Within ML-r2SCAN+rVV10, melt-quenched amorphous zinc germanium indium oxide (Ge/(Zn+Ge+In) = 0.28, In/(Zn+Ge+In) = 0.06) (remark: a learned potential made the glass) is found to have a formation energy of -1.65 eV per atom.
Within ML-r2SCAN+rVV10, melt-quenched amorphous barium bismuth lanthanum oxide (Bi/(Ba+Bi+La) = 0.26, La/(Ba+Bi+La) = 0.2) (remark: a learned potential made the glass) is found to have a mass density ρ_m of 6.23 g/cm^3.